Neither calculated nor measured, every value below is a machine-learned model's estimate of what the named method would find. Some random noise has been added.

With ML-r2SCAN, the segregation energy (negative when the best interface site is more stable than a site inside the semiconductor) for Al occupying one Ge site at the interface of NiSi on Ge(111) (remark: an idealized interface) is -0.7 eV.
The ML-HSE06 defect-defect binding energy for the nearest-neighbour pair of Te substituting for N and a single Cr atom replacing Ga in GaN (remark: all defects neutral) is 1.4 eV.
System: the vacancy-centred As2V cluster in Ge (Fd-3m) with the N_i defect attached; functional: ML-HSE06; trapping energy (energy released when the neutral cluster binds one more neutral interstitial): 2.09 eV.
The table lists the ML-r2SCAN+rVV10 impurity-modified work of separation for the Ta(110)/M′-fergusonite-type YTaO4(010) interface after the addition of 7.5e14 atoms/cm² of F (remark: this method failed a lab check: a work of adhesion's change between two substrates) as 1.38 J/m².
For an interface holding B at a coverage of 0.91 ML between Ta(110) and Pd2Si(10-11) (Fe2P structure) (remark: this method has passed no lab check, and failed one on pairs that react), the relaxed separation work (lower of the values for leaving the impurity on the film or on the substrate) at the ML-r2SCAN+rVV10 level of theory is about 2.87 J/m².
Question: For Mn at an interstitial site immediately neighbouring one C atom in an interstitial position in InGaAs2, what is the neutral-pair binding energy in ML-HSE06? Answer: about 2.31 eV.
Modelling Na at a site normally held by Ge in the first coordination shell of B at an interstitial site in Ge with ML-HSE06, one finds that the pair binding energy (energy of the isolated neutral defects minus that of the neutral pair) is about 4.0 eV.
